Estimates for ideal, clean interfaces

## Pm-3m LaPd3(110) on P63mc CdS(11-20)
ML-r2SCAN+rVV10 results
remark: this method failed a lab check: work of separation
work of separation W_sep: 1.55 J/m2

## orthorhombic Sr2Si(100)/hexagonal CdS(11-20) interface
ML-r2SCAN+rVV10 results
work of separation W_sep: 1.56 J/m2

## P-62m Pd2Ge(11-21) on P6/mmm SrAg5(0001)
ML-r2SCAN+rVV10 results
work of separation W_sep: 2.23 J/m2

## P4/nmm BaHfN2(001) on R-3m NaInSe2(10-14)
ML-r2SCAN+rVV10 results
work of separation W_sep: 0.76 J/m2

## cubic SrPd2(111)/tetragonal NbTe4(111) interface
ML-r2SCAN+rVV10 results
work of separation W_sep: 1.9 J/m2

## Fm-3m Co(110) on Fd-3m LaNi2(110)
ML-r2SCAN+rVV10 results
work of separation W_sep: 3.94 J/m2

## hexagonal Ru(10-11)/rhombohedral RbHoSe2(10-14) interface
ML-r2SCAN+rVV10 results
remark: this method failed a lab check: work of separation
work of separation W_sep: 1.56 J/m2

## rhombohedral YOF(0001)/rhombohedral Ba3Nb2O8(0001) interface
ML-r2SCAN+rVV10 results
work of separation W_sep: 0.29 J/m2

## orthorhombic MgB4(101)/cubic GaN(100) interface
ML-r2SCAN+rVV10 results
work of separation W_sep: 4.14 J/m2

## cubic Nb3Au(100)/orthorhombic MoP2(010) interface
ML-r2SCAN+rVV10 results
work of separation W_sep: 3.6 J/m2

## Fm-3m CdF2(110) on Fdd2 Au2O3(010)
ML-r2SCAN+rVV10 results
work of separation W_sep: 1.68 J/m2

## Fm-3m Al(111) on Fd-3m LaNi2(111)
ML-r2SCAN+rVV10 results
work of separation W_sep: 2.69 J/m2

## cubic CoGa(110)/rhombohedral TlBiS2(10-14) interface
ML-r2SCAN+rVV10 results
remark: this method failed a lab check: work of separation
work of separation W_sep: 1.43 J/m2

## orthorhombic Co2Si(100)/tetragonal HfO2(100) interface
ML-r2SCAN+rVV10 results
remark: this method failed a lab check: work of separation
work of separation W_sep: 2.14 J/m2

## tetragonal Hf2Si(001)/hexagonal NbN(10-10) interface
ML-r2SCAN+rVV10 results
work of separation W_sep: 4.39 J/m2

## orthorhombic perovskite-structured NaTaO3(001)/Cd(0001) interface
ML-r2SCAN+rVV10 results
remark: this method failed a lab check: a work of adhesion's change between two substrates
work of separation W_sep: 0.45 J/m2

## F-43m ZnSe(110) on C2/c V2Se9(110)
ML-r2SCAN+rVV10 results
work of separation W_sep: 0.3 J/m2

## Pnma PtGe(001) on P42/mnm MgF2(100)
ML-r2SCAN+rVV10 results
remark: this method failed a lab check: work of separation
work of separation W_sep: 0.25 J/m2

## monoclinic Pt3Si(110)/trigonal SrMg2Bi2(10-11) interface
ML-r2SCAN+rVV10 results
remark: this method failed a lab check: work of separation
work of separation W_sep: 1.62 J/m2

## cubic TiRe(110)/cubic CaS(100) interface
ML-r2SCAN+rVV10 results
remark: this method failed a lab check: work of separation
work of separation W_sep: 1.43 J/m2

## P63/mcm Hf5Al3N(0001) on Pm-3m MgAu(111)
ML-r2SCAN+rVV10 results
work of separation W_sep: 3.42 J/m2

## hexagonal Zr(10-11)/tetragonal TiGa3(101) interface
ML-r2SCAN+rVV10 results
work of separation W_sep: 3.41 J/m2

## P4/mmm PdHg(110) on Fm-3m ScS(100)
ML-r2SCAN+rVV10 results
work of separation W_sep: 1.34 J/m2

## cubic GaSb(110)/cubic C(111) interface
ML-r2SCAN+rVV10 results
work of separation W_sep: 2.86 J/m2